compound & space group & functional & result \\
\hline
La$_{3}$CaTlO$_{7}$ & P6$_{3}$ & ML-DFT (r2SCAN) & mean electron effective mass 0.8 m_e \\
ScGeO3 & R-3 & ML-r²SCAN+U and HSE06 & electronic permittivity 4.0 \\